Machine-learning estimates, not calculations

Crystal  Symmetry  Case  Theory  Remark  Result
monoclinic HfO2  -  Mn_i defect immediately neighbouring a single Y atom replacing Hf  ML-predicted HSE06  -  binding energy (positive if they attract) (Y_Hf(-1) + Mn_i(+5) → Y_Hf–Mn_i(+4)) 1.37 eV
low quartz (SiO2)  -  1NN complex of Cd at a site normally held by Si with the B_Si substitutional defect  estimated HSE06  shallow levels aren't counted  transition level above valence band (-1/-2) 3.16 eV
SiC  F-43m  La(C) diffusing via V(C) carrying total charge +3, 3C  surrogate r2SCAN  -  migration enthalpy 6.05 eV
β-Ga2O3  -  complex of substitutional Sc on the Ga site and a single Li atom replacing Ga at nearest-neighbour separation  estimated HSE06  -  neutral complex dissociation energy 0.18 eV
Al2O3  R-3c  +1 state of O-site As with an adjacent O vacancy, corundum  ML-estimated r2SCAN  -  activation energy for migration 2.93 eV
monoclinic ZrO2  -  Si on the Zr sublattice directly beside an interstitial Mn atom  ML-HSE06  -  pair binding energy at total charge +2 1.27 eV
ZrSiO4  I41/amd  Mg_Zr-H_i complex  estimated HSE06  shallow levels aren't counted  +1/-1 thermodynamic level (from VBM) 0.65 eV
wurtzite GaN  P63mc  nearest-neighbour configuration of Ca on the Ga sublattice and a single Y atom replacing Ga  surrogate HSE06  shallow levels aren't counted  ε(0/-1) − E_V 0.55 eV